Learned estimates of DFT results for materials that may not exist (not first-principles results):

an ML model of a dielectric-dependent hybrid+SOC gives Ba₀.₅Pb₀.₅HfO₃/KTa₀.₅Sb₀.₅O₃, strained to BaHf₀.₂₅Ti₀.₇₅O₃ (001) (remark: this method failed a lab check) a hole barrier from the first layer into the second of 0.94 eV.
ML-r2SCAN gives Ga₃Pd₄Mn (011̄8) (R3̄m, #166) an adsorption energy of CO by r2SCAN of -0.97 eV.
ML-r2SCAN predicts that Ir₄GaIn₃Sc₄Tb₂ (I4/mmm, #139) (remark: 4f levels left out) has a predicted band gap of 0.00 eV.
ML-r2SCAN gives Sc7Ti15Ga2N11 (I41/amd) a shear modulus of 113 GPa.
ML-DD-RSH-CAM predicts that a vacant O site (Va_O) in MoOS (P6₃mc, #186) (remark: further charges may be stable) has a transition level above valence band (0/-1) of 1.17 eV.
ML-r2SCAN predicts that Th₃Ba₅O₁₅Br (P4/mnc, #128) has a hole mass of 2.89 m_e.
ML-r2SCAN predicts that Ni₄Pd₃Mo₂ (C2/m, #12) has a formation energy of -0.02 eV per atom.
ML-r2SCAN+rVV10 gives thallium gallium diselenide (110) (I4/mcm, #140) an ionization potential of 4.71 eV.
ML-r2SCAN+U+rVV10 gives Pu2Zr3Ge6Br3F26 (I-4) a hole mass of 27.0 m_e.
ML-r2SCAN predicts that WPb₂Pd₄Mg (Fm3̄m, #225) has a shear modulus of 23.4 GPa.
ML-r2SCAN, from the Fermi surface gives Cr₃Se₄ (P6₃/m, #176) a mean plasma frequency of 1.50 eV.
ML-r2SCAN gives a dilute Ag solute in zinc (P6₃/mmc, #194) a heat of solution from its element of 0.28 eV.